Estimates, from a fitted model

ML-estimated Debye characteristic temperature [K]:
Pr$_{0.98}$Y$_{0.02}$Os$_4$As$_{12}$ 350
CuLi$_5$SO$_2$ 540
BaGeTeO6 390
Cu$_2$Nb [P4$_3$32] 370
YbSe13 150
Cr$_{1.2}$Fe$_{0.8}$As 350
CoFeMg$_3$ 380
BiMgY 240
Sr2CrReSe6 200
FeZrP 470
Re$_2$KSiH$_3$O$_8$ 330